# Surrogate-model predictions for known or invented materials

Rb2Zn(SO4)2·4H2O [P21/c] was studied in ML-DFT (r2SCAN) (remark: without LO-TO splitting), where its highest zone-center phonon frequency equals 3603 cm-1. Cu2Mg3Yb4Ge14 [C2/m, #12] was studied in ML-DFT (r2SCAN) (remark: without LO-TO splitting), where its highest zone-center phonon frequency equals 280 cm-1. Within ML-r2SCAN+U, nickel(II) titanate (NiTiO3) [R-3, #148] (remark: without LO-TO splitting) is found to have a highest zone-center phonon frequency of 708 cm-1. GaSr2SiBO7 [P21, #4] was studied in ML-DFT (r2SCAN) (remark: without LO-TO splitting), where its highest zone-center phonon frequency equals 1151 cm-1.